Estimated by a model fitted to DFT

With ML-estimated HSE06, we obtain for the (V(Si)–Co(i)) defect complex in β-silicon carbide a binding energy for (V(Si)-Co(i))^1- formed from V(Si)^1- + Co(i)^1+ + e⁻ (positive if bound) of 3.15 eV.